ML-r²SCAN with HSE06 band edges predicts that the point defect Al<sub>Si</sub> in monoclinic AsPSiZn in #9 (remark: further charges may be stable) has a transition level ε(−/0) measured from the VBM of 0.02 eV.
ML-DD-RSH-CAM predicts that the point defect Va<sub>H</sub> in monoclinic Cs<sub>3</sub>H<sub>8</sub>Nb in #8 (remark: further charges may be stable) has a transition level ε(−/0) measured from the VBM of 4.58 eV.
ML-HSE06 predicts that the point defect Va<sub>In</sub> in orthorhombic In<sub>2</sub>N<sub>3</sub>Sc in #44 (remark: further charges may be stable) has a transition level ε(−/0) measured from the VBM of 1.40 eV.
ML-HSE06 gives the point defect Ti<sub>Al</sub> in tetragonal AlN in #136 (remark: further charges may be stable) a transition level ε(−/0) measured from the VBM of 4.99 eV.
ML-r²SCAN with HSE06 band edges predicts that the point defect N<sub>S</sub> in rhombohedral Co<sub>15</sub>LuS<sub>32</sub>Zn<sub>8</sub> in #166 (remark: further charges may be stable) has a transition level ε(−/0) measured from the VBM of 0.64 eV.
ML-DD-RSH-CAM gives the point defect S<sub>Ge</sub> in tetragonal GeSi<sub>3</sub> in #115 (remark: further charges may be stable) a transition level ε(−/0) measured from the VBM of 1.18 eV.
ML-r²SCAN with HSE06 band edges gives the point defect Ni<sub>Zn</sub> in orthorhombic GeO<sub>8</sub>Sn<sub>2</sub>Zn<sub>2</sub> in #36 (remark: further charges may be stable) a transition level ε(−/0) measured from the VBM of 3.65 eV.
ML-HSE06 gives the point defect N<sub>O</sub> in tetragonal MoO<sub>4</sub>Sr in #88 (remark: further charges may be stable) a transition level ε(−/0) measured from the VBM of 2.45 eV.
ML-r²SCAN with HSE06 band edges predicts that vanadium incorporated on the Ge sublattice in orthorhombic Ag<sub>2</sub>GeS<sub>3</sub> in #36 (remark: further charges may be stable) has a transition level ε(−/0) measured from the VBM of 1.25 eV.
ML-r²SCAN with HSE06 band edges gives Na on Ca's site in Ca3AlN3 in P21/c (remark: further charges may be stable) a transition level ε(−/0) measured from the VBM of 0.61 eV.
ML-HSE06 predicts that Si on V's site in BiVO4 in C2/c (remark: further charges may be stable) has a transition level ε(−/0) measured from the VBM of 0.42 eV.
ML-r²SCAN+rVV10 with HSE06 band edges predicts that the point defect Li<sub>Zn</sub> in tetragonal Ga<sub>2</sub>O<sub>4</sub>Zn in #82 (remark: further charges may be stable) has a transition level ε(−/0) measured from the VBM of 1.23 eV.